Estimated by a model fitted to DFT

hexagonal La2O3, Al replacing a La atom paired with a K_i interstitial by ML-HSE06 (remark: shallow levels aren't counted) => +1/0 thermodynamic level (from VBM) 4.8 eV
quartz-type GeO2, Na atom occupying a Ge site beside a C_O substitution by ML-HSE06 (remark: shallow levels aren't counted) => energy of the +4/+3 transition above the valence band top 0.37 eV
zinc-blende GaAs [F-43m], nearest-neighbour pair of the H_i defect and the H_i defect by ML-estimated HSE06 => neutral binding energy 2.78 eV
β-Ga2O3, Mo_Ga-Y_Ga pair by ML-predicted HSE06 (remark: shallow levels aren't counted) => transition level below conduction band (+2/+1) 2.15 eV